compound, symmetry, case, functional, result
CdWO3(BrO3), P2_1, -, ML-r2SCAN+rVV10, net magnetic moment μ 0.00 μB/atom
Sr2VOF6, Cc, -, ML-r2SCAN+U shifted to the HSE06 gap, ideal solar conversion efficiency of a 0.5 micron thick PV cell without phonon-assisted absorption 0 %
La2Cu17Sb, Cmmm, -, ML-DFT-r2SCAN, cohesive energy per atom 4.0 eV/atom
AgZn2GaSe2S2, Cm, at a temperature of 300 K, ML-r2SCAN+rVV10, four-phonon percentage of the total scattering rate of heat-carrying phonons 24
VPdRu4RhW, Amm2, -, ML-DFT-r2SCAN, interband imaginary permittivity ε″ at 5 eV 10
Sc2Pd3Mg3, P6_3/mmc, -, ML-DFT-r2SCAN, volume-specific absorption cross-section σ_abs/V of a small sphere in H₂O (400–700 nm) 25 μm²/μm³
MnTbCl6, P-31m, -, ML-r2SCAN+U+rVV10, electron density-of-states effective mass 4 m0
BaLaVO5, P3121, -, ML-DFT-r2SCAN, electron Fröhlich coupling constant 7